Rough figures, taken from calculations and perturbed at random

compound & system & functional & -1/-2 thermodynamic level (from VBM) [eV] \\
\hline
monoclinic HfO2 & complex of Nb on the Hf site and Sc on the Hf site & approximate HSE06 & 4.56 \\